Surrogate-model predictions

crystal  system  method  remark  transition level above valence band (0/-1) [eV]
2H-WSe2  Re at a W site next to substitutional Si on the W sublattice  estimated HSE06  shallow levels aren't counted  0.34